Formula	Theory	Remark	Conduction-band edge of the second layer above that of the first layer [eV]
GaAs$_{0.6875}$Sb$_{0.3125}$/Ge heterostructure on In$_{0.375}$Ga$_{0.625}$P(001)	ML-HSE06+SOC	this method failed a lab check	-0.04